Machine-learning estimates, not calculations

fcc Cu(110) grown on rhombohedral Ni$_3$S$_2$(21$\bar{3}$1) by surrogate r²SCAN+rVV10 => ideal work of separation 1.68 J/m2
cubic ScAl$_3$(110) grown on cubic RuAl(110) by surrogate r²SCAN+rVV10 => ideal work of separation 4.13 J/m2
α2-Ti$_3$Al(20$\bar{2}$1) grown on β-NaN$_3$(01$\bar{1}$2) by surrogate r²SCAN+rVV10 (remark: this method failed a lab check: work of separation) => ideal work of separation 0.96 J/m2
trigonal PtSe$_2$(0001) grown on tetragonal HgCdTe$_2$(100) [zincblende (110)] by surrogate r²SCAN+rVV10 (remark: this method failed a lab check: work of separation) => ideal work of separation 0.27 J/m2
P63/mcm Ta5N6(0001) on P-3m1 Pr2O3(0001) by surrogate r²SCAN+rVV10 (remark: this method failed a lab check: work of separation) => ideal work of separation 1.83 J/m2
Fd-3m LuIr2(111) on R-3 CaSnO3(01-12) by surrogate r²SCAN+rVV10 (remark: this method failed a lab check: work of separation) => ideal work of separation 2.31 J/m2
defect chalcopyrite ZnIn$_2$Se$_4$(100) grown on orthorhombic Sr$_3$P$_4$(110) by surrogate r²SCAN+rVV10 => ideal work of separation 1.04 J/m2
cubic CoAl(110) grown on orthorhombic RuB$_2$(001) by surrogate r²SCAN+rVV10 => ideal work of separation 3.38 J/m2
SiO$_2$(100) (P4$_1$2$_1$2) grown on orthorhombic SnS(100) by surrogate r²SCAN+rVV10 => ideal work of separation 1.18 J/m2
orthorhombic Hf$_3$AlN(001) grown on hexagonal NbSe$_2$(0001) by surrogate r²SCAN+rVV10 => ideal work of separation 2.18 J/m2
cubic SrMg(110) grown on hexagonal Hf$_2$S(0001) by surrogate r²SCAN+rVV10 => ideal work of separation 2.39 J/m2
cubic V$_3$Ge(111) grown on rhombohedral RbLaO$_2$(0001) by surrogate r²SCAN+rVV10 (remark: this method failed a lab check: work of separation) => ideal work of separation 0.34 J/m2